Estimates for ideal, clean interfaces

According to ML-predicted r²SCAN+rVV10, P63/mmc Ti3SiC2(0001) on P6/mmm MgB2(0001) has a work of separation of 8.19 J/m².
According to ML-predicted r²SCAN+rVV10, P-31m Ta2N(10-10) on I-42d CuBS2(101) (remark: this method failed a lab check: work of separation) has a work of separation of 2.76 J/m².
According to ML-predicted r²SCAN+rVV10, cubic LaPd₃(111) grown on orthorhombic SrCaSi(100) (remark: this method failed a lab check: work of separation) has a work of separation of 1.41 J/m².
At the ML-predicted r²SCAN+rVV10 level, orthorhombic V₃B₄(001) grown on trigonal Ag₂BaS₂(101̄1) (remark: this method failed a lab check: work of separation) shows a work of separation of 1.58 J/m².
According to ML-predicted r²SCAN+rVV10, Fm-3m Co(100) on P4132 Nb3Al2C(100) has a work of separation of 4.23 J/m².
According to ML-predicted r²SCAN+rVV10, tetragonal Mo₅Si₃(110) grown on cubic Ir(111) has a work of separation of 5.3 J/m².
According to ML-predicted r²SCAN+rVV10, cubic ZnTe(110) grown on orthorhombic CaTiO₃(001) has a work of separation of 0.42 J/m².
At the ML-predicted r²SCAN+rVV10 level, cubic Au(111) grown on orthorhombic ScGe₂(001) shows a work of separation of 2.19 J/m².